# Approximate values from a learned model for materials that may not exist (not calculations)

CaMg<sub>2</sub>Al<sub>2</sub>P<sub>4</sub> (Cm) was studied in ML-r2SCAN, where its maximum squared thickness-shear coupling factor equals 6.1 %. TiMo<sub>3</sub>Se<sub>4</sub>S<sub>4</sub> (P3) was studied in ML-r2SCAN+rVV10 and r2SCAN, where its maximum squared thickness-shear coupling factor equals 0.2 %. Within ML-r2SCAN+rVV10 and r2SCAN, Mg2SnSiAs4 (I-4) is found to have a maximum squared thickness-shear coupling factor of 0.4 %. Within ML-r2SCAN, Sr<sub>3</sub>MgTe<sub>3</sub>As<sub>6</sub> (P4<sub>3</sub>2<sub>1</sub>2) is found to have a maximum squared thickness-shear coupling factor of 0.1 %. KInAs<sub>4</sub> (I-4) was studied in ML-r2SCAN+rVV10 and r2SCAN, where its maximum squared thickness-shear coupling factor equals 2.5 %. Sr<sub>4</sub>Zn<sub>3</sub>F<sub>14</sub> (P-62m) was studied in ML-r2SCAN, where its maximum squared thickness-shear coupling factor equals 6.1 %. MnTi(SO4)3 (R3c) was studied in ML-r2SCAN+U and HSE06, where its maximum squared thickness-shear coupling factor equals 0.8 %. Ag<sub>2</sub>MgSnSeS<sub>3</sub> (Cm) was studied in ML-r2SCAN+rVV10 and r2SCAN, where its maximum squared thickness-shear coupling factor equals 5.5 %. Within ML-r2SCAN+rVV10 and r2SCAN, BeGeSb<sub>2</sub> (I-42d) is found to have a maximum squared thickness-shear coupling factor of 0.1 %. Within ML-r2SCAN, BeGeN2 (Pna21) is found to have a maximum squared thickness-shear coupling factor of 0.3 %. Mg2GeSiAs4 (I-4) was studied in ML-r2SCAN+rVV10 and r2SCAN, where its maximum squared thickness-shear coupling factor equals 0.3 %. SrAg<sub>2</sub>SiTeS<sub>3</sub> (P1) was studied in ML-r2SCAN, where its maximum squared thickness-shear coupling factor equals 8.0 %. Within ML-r2SCAN+rVV10 and r2SCAN, ScFeSe3 (R3m) is found to have a maximum squared thickness-shear coupling factor of 1.5 %. Bi10W3O24 (C2) was studied in ML-r2SCAN, where its maximum squared thickness-shear coupling factor equals 0.6 %. Sr2Al2GeO7 (P21) was studied in ML-r2SCAN, where its maximum squared thickness-shear coupling factor equals 1.5 %. In<sub>2</sub>Te<sub>2</sub>Cl (R3) was studied in ML-r2SCAN+rVV10 and r2SCAN, where its maximum squared thickness-shear coupling factor equals 4.4 %. SrPdSO<sub>6</sub> (P-4n2) was studied in ML-r2SCAN, where its maximum squared thickness-shear coupling factor equals 0.9 %. RbLiBeI<sub>4</sub> (P6<sub>3</sub>) was studied in ML-r2SCAN, where its maximum squared thickness-shear coupling factor equals 2.2 %. MgSiN<sub>2</sub> (Pna2<sub>1</sub>) was studied in ML-r2SCAN, where its maximum squared thickness-shear coupling factor equals 11.1 %. CsNbO<sub>3</sub> (P4mm) was studied in ML-r2SCAN+rVV10 and HSE06, where its maximum squared thickness-shear coupling factor equals 30.2 %. LiBiCuSbS<sub>4</sub> (Pmn2<sub>1</sub>) was studied in ML-r2SCAN+rVV10 and r2SCAN, where its maximum squared thickness-shear coupling factor equals 5.2 %. Within ML-r2SCAN, HfRhBi (F-43m) is found to have a maximum squared thickness-shear coupling factor of 1.1 %. Sc<sub>2</sub>CoSn<sub>4</sub>Te<sub>4</sub>S<sub>4</sub> (Pm) was studied in ML-r2SCAN+rVV10 and r2SCAN, where its maximum squared thickness-shear coupling factor equals 1.8 %. Within ML-r2SCAN, Ga<sub>2</sub>SiO<sub>5</sub> (P2<sub>1</sub>) is found to have a maximum squared thickness-shear coupling factor of 3.3 %. SnOTe (P2<sub>1</sub>3) was studied in ML-r2SCAN, where its maximum squared thickness-shear coupling factor equals 1.9 %. Within ML-r2SCAN+U and HSE06, MnHfPdO<sub>6</sub> (P4<sub>2</sub>nm) is found to have a maximum squared thickness-shear coupling factor of 0.2 %. Rb<sub>2</sub>CoSiTe<sub>4</sub> (I-42m) was studied in ML-r2SCAN and PBEsol+U, where its maximum squared thickness-shear coupling factor equals 0.6 %. Li<sub>11</sub>Al<sub>2</sub>AsH<sub>14</sub> (I-42m) was studied in ML-r2SCAN, where its maximum squared thickness-shear coupling factor equals 1.0 %. Within ML-r2SCAN, SrAlGeH (P3m1) is found to have a maximum squared thickness-shear coupling factor of 1.7 %. AgMg<sub>2</sub>AlS<sub>4</sub> (I-42m) was studied in ML-r2SCAN+rVV10 and r2SCAN, where its maximum squared thickness-shear coupling factor equals 4.5 %. W2OS3 (Pm) was studied in ML-r2SCAN+rVV10 and r2SCAN, where its maximum squared thickness-shear coupling factor equals 1.2 %. Within ML-r2SCAN+rVV10 and r2SCAN, HgZn<sub>3</sub>Te<sub>4</sub> (I-42m) is found to have a maximum squared thickness-shear coupling factor of 0.1 %.